Estimates for ideal, clean interfaces

rhombohedral bismuth ferrite (11-20) with a tetragonal copper aluminum diselenide (110) overlayer
functional: ML-estimated r2SCAN+rVV10
ideal work of separation: 1.6 J m⁻²

cubic silicon(100) with a cubic VRh3(100) overlayer
functional: ML-estimated r2SCAN+rVV10
remark: this method failed a lab check: work of separation
ideal work of separation: 5.4 J m⁻²